Calculated results with some random noise added

{"formula": "wurtzite GaN", "case": "As on the N sublattice immediately neighbouring Ca at a site normally held by Ga", "xc": "approximate HSE06", "remark": "As_N–Ca_Ga can rearrange into a lower defect", "pair binding energy (As_N(0) + Ca_Ga(-1) → As_N–Ca_Ga(-1)) [eV]": -0.51}
{"formula": "GaAs", "sg": "F-43m", "case": "vacancy-mediated Sc_Ga (V_Ga partner) in charge state -3, zinc-blende", "xc": "approximate r2SCAN", "long-range migration barrier (in all three dimensions) [eV]": 2.21}
{"formula": "monoclinic HfO2", "case": "Si substituting for Hf as a nearest neighbour of a vacancy on the Hf sublattice", "xc": "approximate HSE06", "remark": "the host may rearrange around Si_Hf–v_Hf(0); Si_Hf–v_Hf can rearrange into a lower defect; the host may rearrange around v_Hf(0)", "association energy for Si_Hf(0) + v_Hf(0) → Si_Hf–v_Hf(0) [eV]": 1.59}
{"formula": "rhombohedral LaAlO3", "sg": "R-3c", "case": "single F atom replacing O adjacent to substitutional N on the O site", "xc": "approximate HSE06", "CBM-referenced depth of ε(+5/+4) [eV]": 5.19}
{"formula": "HfZrO4", "sg": "Pc", "case": "Y-on-Zr substitution adjacent to a single W atom replacing Hf, an ordered alloy", "xc": "approximate HSE06", "neutral-state association energy [eV]": 2.88}
{"formula": "wurtzite ZnO", "case": "nearest-neighbour pair of Na at a site normally held by Zn and Ag on the Zn sublattice", "xc": "approximate HSE06", "remark": "a level of Na_Zn may be missing", "pair binding energy for a Fermi level at the conduction band's bottom [eV]": -0.25}
{"formula": "molybdenite (MoS2)", "sg": "P63/mmc", "case": "complex of a C_S substitution and a Mo vacancy", "xc": "approximate HSE06", "remark": "C_S–v_Mo can rearrange into a lower defect", "binding energy of the 0 complex [eV]": 2.78}
{"formula": "diamond-cubic Ge", "sg": "Fd-3m", "case": "Sn in place of one Ge atom paired with a missing Ge atom", "xc": "approximate HSE06", "reaction energy gain for Sn_Ge(0) + v_Ge(-2) → Sn_Ge–v_Ge(-2) [eV]": 1.05}
{"formula": "C", "sg": "Fd-3m", "case": "complex of boron at a carbon site and substitutional oxygen on the carbon sublattice", "xc": "approximate HSE06", "fixed-charge binding energy (q = -2) [eV]": 0.44}
{"formula": "hafnon, HfSiO4", "case": "interstitial H atom paired with one Ti atom in place of a host Hf atom at nearest-neighbour distance", "xc": "approximate HSE06", "-2/-3 thermodynamic level below the CBM [eV]": 0.52}
{"formula": "CaF2", "sg": "Fm-3m", "case": "+2 state of Ni interstitial, fluorite-type, unpaired electrons: 2", "xc": "approximate r2SCAN", "migration enthalpy (in all three dimensions) [eV]": 2.57}
{"formula": "BN", "sg": "F-43m", "case": "Si hopping via vacancies, zinc-blende, on B's site, paired with a vacancy of B, charge -2", "xc": "approximate r2SCAN", "migration barrier (in all three dimensions) [eV]": 4.02}
{"formula": "Si", "sg": "Fd-3m", "case": "In atom at an interstitial site carrying total charge +1, diamond-cubic", "xc": "approximate r2SCAN", "migration barrier (in all three dimensions) [eV]": 0.59}
{"formula": "zinc-blende InP", "case": "S on P's site next to Se on P's site", "xc": "approximate HSE06", "fixed-charge binding energy for S_P(+1) + Se_P(+1) → S_P–Se_P(+2) [eV]": -0.09}
{"formula": "β-Si3N4", "sg": "P63/m", "case": "C on N's site next to O on N's site", "xc": "approximate HSE06", "remark": "C_N–O_N(-1) has rearranged away from the named sites; the host may rearrange around C_N–O_N(-1)", "thermodynamic 0/-1 level above the valence band [eV]": 4.7}
{"formula": "4H-SiC", "sg": "P63mc", "case": "Ti at a site normally held by Si paired with a single F interstitial at nearest-neighbour distance", "xc": "approximate HSE06", "pair binding energy (Ti_Si(0) + F_i(+1) → Ti_Si–F_i(+1)) [eV]": 1.41}